These calculated values have been blurred a little, so none is exact.

The approximate DFT-HSE06 number for the 3D migration energy barrier E$_{m}$ of the Ni–vacancy pair moving on the Zn sublattice in zinc-blende ZnS (F-43m, #216, 2- charge state, unpaired electrons: 2) is about 1.5 eV.
The approximate r2SCAN with HSE06 band edges value of the p-type Schottky barrier for a film of Rh$_{2}$P on GaN(000-1) (remark: this method failed its lab check) is about 0.63 eV.
Approximate r2SCAN with HSE06 band edges puts the n-type Schottky barrier for V4As3 on β-Ga2O3(100) (remark: this method failed its lab check) at 0.92 eV.
With exchange and correlation described by approximate r2SCAN+rVV10 with HSE06 band edges, the n-type Schottky barrier for a Pb(100) contact on HfGeO$_{4}$(001) (remark: this method failed a lab check: a barrier's change between two metals on one substrate) is 1.36 eV.
Method: approximate DFT-r2SCAN; property: (0 1 0) in-plane migration barrier (upper bound); structure: interstitial Ni diffusion in polar orthorhombic HfO$_{2}$ (Pca2$_{1}$, #29, neutral charge state); value: 1.26 eV.
For Zn$_{2}$V$_{2}$O$_{7}$(021) on a Sr$_{2}$Ge(001) substrate, the approximate r2SCAN+rVV10 with HSE06 band edges barrier height for holes going from Zn$_{2}$V$_{2}$O$_{7}$ to Sr$_{2}$Ge is -2.87 eV.
Estimated binding energy of the complex for C$_\text{B}^{•}$ + Mg$_\text{B}^{×}$ -> (C$_\text{B}$-Mg$_\text{B}$)$^{•}$ (positive if bound) for C on B's site next to Mg on B's site in h-BN (P63/mmc) (approximate DFT-r2SCAN): about 1.25 eV.
With exchange and correlation described by approximate DFT-r2SCAN, the metastable (3-/2-) charge transition level above the VBM for La$_\text{Hf}$-Ta$_\text{Hf}$ in polar orthorhombic HfO$_{2}$ (Pca2$_{1}$, #29) is about 4.75 eV.
